Pt (Fm-3m), dilute Au solute / ML-r2SCAN / heat of solution ΔH_sol from the pure element 0.22 eV
hafnium (P6₃/mmc, hexagonal), Mn at infinite dilution / ML-r2SCAN / heat of solution ΔH_sol from the pure element 0.42 eV
carbon (P6₃/mmc, hexagonal), Co at infinite dilution / ML-r2SCAN+rVV10 / heat of solution ΔH_sol from the pure element 5.32 eV
bismuth (R3̄m, rhombohedral), Sn at infinite dilution / ML-r2SCAN+rVV10 / heat of solution ΔH_sol from the pure element 0.24 eV
fcc aluminum, Ir at infinite dilution / ML-r2SCAN / heat of solution ΔH_sol from the pure element -2.21 eV
Au (Fm-3m), dilute Si solute / ML-r2SCAN / heat of solution ΔH_sol from the pure element 0.98 eV
tantalum metal (Im3̄m, cubic), Ru at infinite dilution / ML-r2SCAN / heat of solution ΔH_sol from the pure element -1.34 eV